Surrogate-model predictions (not calculations).

| compound | symmetry | system | functional | remark | result |
|---|---|---|---|---|---|
| rhombohedral AlGeTe$_3$ | R-3 | neutral Ge vacancy defect | ML-r²SCAN+rVV10 | - | M$_{tot}$(with vacancy) − M$_{tot}$(pristine) -0.001 μ_B |
| trigonal RbSrYCl$_6$ | P-31c | - | ML-r²SCAN shifted to the HSE06 gap + SOC | - | n(0) 1.60 |
| orthorhombic CsNa$_2$AuS$_2$ | Pnnm | - | ML-r²SCAN+rVV10 | - | mass density 4.37 g cm⁻³ |
| tetragonal Ba$_4$CoO$_6$ | I-4m2 | - | ML-r²SCAN+U shifted to the HSE06 gap | - | absorption coefficient at 589 nm from direct transitions 0.0 per μm |
| Ir2VNi9 | P4/mmm | - | ML-DFT (r2SCAN) | - | reflectivity for light of wavelength 633 nm 71.1 % |
| trigonal CaNiTeO$_6$ | P312 | - | ML-r²SCAN+rVV10 | - | average volume per atom 12.0 Å³/atom |
| MgNiCr4S8 | F-43m | - | ML-r²SCAN and HSE06 | - | highest polar LO phonon frequency 406 cm-1 |
| tetragonal CaZnSe$_2$ | P-4m2 | Se self-interstitial | ML-r²SCAN+rVV10 with HSE06 band edges | further charges may be stable | donor level (+1/0) below E$_c$ 2.29 eV |